# Values estimated by a neural network for possibly hypothetical materials

GeSe [P4$_2$/m] by ML-HSE06 + SOC → density-of-states mass of conduction electrons 0.93 m0